At the ML-HSE06 level, Mn2(VO4)F (space group Pna21) shows an electronic contribution to the dielectric constant of 4.1. According to ML-HSE06, HfV3O8 (space group Cc) has an electronic contribution to the dielectric constant of 4.9. According to ML-HSE06, Tb2MnSb2MoO12 (space group C2/m) has an electronic contribution to the dielectric constant of 4.3. At the ML-r2SCAN level, BaIn2O3S (space group Imm2) shows an electronic contribution to the dielectric constant of 4.5. According to ML-r²SCANh, Na3NdSm2Ta12O12F48 (space group Imm2) has an electronic contribution to the dielectric constant of 2.4. According to ML-HSE06, C6H12N4O6 (space group P21/c) has an electronic contribution to the dielectric constant of 2.5. At the ML-HSE06 level, SrCa2(PO4)2 (space group R-3m) shows an electronic contribution to the dielectric constant of 2.9. According to ML-HSE06, LiMn2InSe4 (space group I-42m) has an electronic contribution to the dielectric constant of 5.3. At the ML-r²SCANh level, Bi2Te2O5(TeO3)2 (space group P21/c) shows an electronic contribution to the dielectric constant of 4.7. At the ML-HSE06 level, LaSnF7 (space group P21) shows an electronic contribution to the dielectric constant of 2.1. At the ML-r2SCAN level, Li2GaSiSe2S2 (space group C2) shows a r2SCAN electronic dielectric constant of 4.9. At the ML-r2SCAN level, GaCl3 (space group C2/m) shows a r2SCAN electronic dielectric constant of 3.0. At the ML-HSE06 level, Ba4BiInO8 (space group Cmmm) shows an electronic contribution to the dielectric constant of 4.1. At the ML-HSE06 level, NiHfSi3O9 (space group P-6c2) shows an electronic contribution to the dielectric constant of 2.8. At the ML-PBE0 level, PbHfO4 (space group I41/a) shows an electronic contribution to the dielectric constant of 5.2. According to ML-r2SCAN, Y4NiMn3O12 (space group P-1) has a r2SCAN electronic dielectric constant of 7.0. According to ML-r2SCAN, NH4AlF4 (space group I4/mcm) has a r2SCAN electronic dielectric constant of 2.0. At the ML-r2SCAN level, K2CdCr4O14·2H2O (space group P-1) shows an electronic contribution to the dielectric constant of 3.0. At the ML-HSE06 level, Rb2Mg2SiGeTe6 (space group C2) shows an electronic contribution to the dielectric constant of 5.7. According to ML-r2SCAN, Na6EuSnO10 (space group P1) has a r2SCAN electronic dielectric constant of 3.5. At the ML-r²SCAN and HSE06 level, Sr2MgIrO6 (space group I4/m) shows an electronic contribution to the dielectric constant of 5.2. At the ML-HSE06, on the structure from r²SCAN level, Cs2CuO2 (space group Immm) shows an electronic contribution to the dielectric constant of 3.4. At the ML-r2SCAN level, NaBO2 (space group P21/c) shows an electronic contribution to the dielectric constant of 2.3. According to ML-r²SCAN and r²SCAN+rVV10, Na3Be2Ag7Br8Cl6 (space group Cc) has an electronic contribution to the dielectric constant of 3.4. At the ML-HSE06 level, Tl2ZrO3 (space group P21/m) shows an electronic contribution to the dielectric constant of 5.8. At the ML-r2SCAN level, RaTiB2WO9 (space group C2/c) shows a r2SCAN electronic dielectric constant of 4.1. At the ML-r2SCAN level, MnBO3 (space group P21/m) shows an electronic contribution to the dielectric constant of 4.6. According to ML-HSE06, Ga3Cu2GeF12 (space group Pbca) has an electronic contribution to the dielectric constant of 2.8. At the ML-r²SCAN+U and HSE06 level, Ra2TaMoO6 (space group Fm-3m) shows an electronic contribution to the dielectric constant of 5.3. According to ML-HSE06, Hf4MnFe3Cl24 (space group P2) has an electronic contribution to the dielectric constant of 3.1. At the ML-r²SCAN and r²SCAN+rVV10 level, Cs3B3Se10 (space group P-1) shows an electronic contribution to the dielectric constant of 4.6. At the ML-HSE06 level, Ba7Mo(BO3)6 (space group P1) shows an electronic contribution to the dielectric constant of 3.1.